Surrogate-model predictions

| crystal | symmetry | system | method | remark | result |
|---|---|---|---|---|---|
| Hf0.5Zr0.5O2 in hafnia's polar orthorhombic form, with Hf and Zr in alternate (001) planes | - | single Mn atom replacing Zr paired with the In_Zr substitutional defect at nearest-neighbour distance | ML-HSE06 | - | stabilization energy of the pair in In_Zr(-1) + Mn_Zr(0) → In_Zr–Mn_Zr(-1) 0.09 eV |
| wurtzite AlN | P63mc | I_N-Li_i complex | estimated HSE06 | - | binding energy (positive if they attract) (I_N(+2) + Li_i(+1) → I_N–Li_i(+3)) -0.8 eV |
| wurtzite ZnO | - | substitutional Na on the Zn site and the Cu interstitial side by side | ML-HSE06 | - | binding energy, neutral complex from neutral partners 3.4 eV |
| sinoite (Si2N2O) | - | nearest-neighbour pair of I at a site normally held by N and one Be atom in place of a host Si atom | estimated HSE06 | - | defect-pair binding energy for Be_Si(0) + I_N(+2) → Be_Si–I_N(+2) 2.86 eV |
| m-ZrO2 | - | Ga_Zr-O_i pair | surrogate HSE06 | shallow levels aren't counted | energy of the 0/-1 transition below the conduction band bottom 3.75 eV |
| silicon | - | Te on Si's site next to interstitial Cr | ML-estimated HSE06 | shallow levels aren't counted | thermodynamic charge transition level (+1/0) from the valence band 1.1 eV |
| zinc-blende GaP | F-43m | nearest-neighbor pair of substitutional Se on the P sublattice and S replacing a P atom | estimated HSE06 | shallow levels aren't counted | transition level for +2/0 relative to the VBM 2.18 eV |
| alpha-quartz SiO2 | - | F on O's site next to Te on O's site | surrogate HSE06 | - | complex binding energy with E_F at mid-gap 0.95 eV |
| bixbyite In2O3 | - | Fe_In-Cu_i pair | estimated HSE06 | - | neutral-state association energy 1.14 eV |
| zinc-blende ZnSe | - | In at a site normally held by Zn paired with a vacant Zn site at nearest-neighbour distance | ML-predicted HSE06 | shallow levels aren't counted | thermodynamic 0/-1 level above the valence band 0.39 eV |
| α-quartz GeO2 | P3121 | Ca_Ge-Cl_O complex | estimated HSE06 | - | complex binding energy for total charge 0 1.97 eV |
| zinc-blende GaAs | - | Ti_Ga-Be_i pair | surrogate HSE06 | - | binding energy of the neutral pair 0.43 eV |
| 2H-WSe2 | P63/mmc | Ti_W substitution next to an extra, interstitial H atom | estimated HSE06 | - | Fermi-level-dependent binding energy at the conduction band's bottom 0.78 eV |
| o-HfO2 | Pca21 | first-neighbour pair formed by Ta at a site normally held by Hf and Na occupying one Hf site | ML-estimated HSE06 | - | binding energy evaluated at mid-gap 0.77 eV |
| zinc-blende AlAs | - | substitutional Sr on the Al site next to F substituting for As | ML-estimated HSE06 | - | binding energy (positive if they attract) (F_As(0) + Sr_Al(-1) → F_As–Sr_Al(-1)) 1.65 eV |
| β-Si3N4 | - | Mg_Si-Na_Si complex | ML-predicted HSE06 | shallow levels aren't counted | ε(-2/-3) referenced to the valence band edge 2.3 eV |
| InGaZnO4 | P2/m | P-on-Zn substitution in the first coordination shell of one Mn atom in an interstitial position, an ordered alloy | ML-predicted HSE06 | shallow levels aren't counted | transition level above valence band (+3/+2) 1.92 eV |
| TiO2 | - | Mn(i)(0), anatase | estimated HSE06 | - | energy barrier for diffusion (excluding formation) 0.75 eV |
| Ga2O3 | C2/m | W atom at an interstitial site in charge state +3, β-phase | ML-predicted r2SCAN | - | activation energy for migration 1.5 eV |
| diamond (C) | - | Zn at a site normally held by C as a nearest neighbour of Si at a site normally held by C | surrogate HSE06 | shallow levels aren't counted | 0/-1 ionization level above the VBM 3.78 eV |
| c-BN | - | first-neighbour pair formed by Cd occupying one B site and one Sc atom in place of a host B atom | estimated HSE06 | shallow levels aren't counted | +1/0 thermodynamic level below the CBM 5.27 eV |
| 3C-SiC | F-43m | vacancy of Si next to interstitial vanadium (V, which isn't a vacancy) | ML-HSE06 | shallow levels aren't counted | transition level below conduction band (+1/0) 0.94 eV |
| zinc-blende InP | - | F_P-Mn_i pair | surrogate HSE06 | shallow levels aren't counted | ε(+1/0) referenced to the valence band edge 1.05 eV |
| theta-Al2O3 | C2/m | Be at a site normally held by Al as a nearest neighbour of interstitial Co | estimated HSE06 | shallow levels aren't counted | (+2/+1) level measured from the valence band maximum 0.1 eV |
| α-BeO | - | Y on the Be sublattice in the first coordination shell of Ga at a site normally held by Be | ML-HSE06 | shallow levels aren't counted | -2/-4 level, VBM-referenced 9.44 eV |
| ZnTe | - | S_Te bound to a nearest-neighbour Te vacancy [0], zinc-blende | ML-estimated r2SCAN | - | migration barrier 1.93 eV |
| LaAlO3 | - | Fe interstitial, q = 0, rhombohedral | estimated r2SCAN | - | kinetic barrier to long-range diffusion 1.34 eV |
| bixbyite Sc2O3 | Ia-3 | diffusion of interstitial vanadium, 5+ charge state | estimated r2SCAN | - | migration barrier 1.96 eV |
| antiferrodistortive SrTiO3 | - | substitutional Lu on the Sr site directly beside the Al-on-Ti substitution | surrogate HSE06 | - | defect-pair binding energy for Al_Ti(+1) + Lu_Sr(+1) → Al_Ti–Lu_Sr(+2) -0.02 eV |
| 2H-WS2 | P63/mmc | chlorine atom occupying a sulfur site next to titanium replacing a tungsten atom | ML-HSE06 | - | binding energy evaluated at mid-gap 1.55 eV |
| LiTaO3 | R3c | +2 state of mobile interstitial Si, rhombohedral | estimated HSE06 | - | hopping barrier for long-range diffusion 1.56 eV |
| bulk 2H-MoS2 | - | As on Mo's site next to Nb on Mo's site | ML-predicted HSE06 | - | reaction energy gain for As_Mo(0) + Nb_Mo(-1) → As_Mo–Nb_Mo(-1) 0.01 eV |